Machine-learning estimates, not calculations

{"formula": "AlB2(10-11)/TaN(10-10) (P-6m2) stack", "xc": "ML-estimated r2SCAN+rVV10", "work of separation [J m-2]": 2.13}
{"formula": "ScAl3(110)/CuAlSe2(101) stack", "xc": "ML-estimated r2SCAN+rVV10", "remark": "this method failed a lab check: work of separation", "work of separation [J m-2]": 1.5}
{"formula": "Ce(111) on MgF2(110) (rutile structure)", "xc": "ML-estimated r2SCAN+rVV10", "remark": "this method failed a lab check: a work of adhesion's change between two substrates", "work of separation [J m-2]": 0.88}
{"formula": "ScS(100)/LuRh2(111) stack", "xc": "ML-estimated r2SCAN+rVV10", "work of separation [J m-2]": 2.55}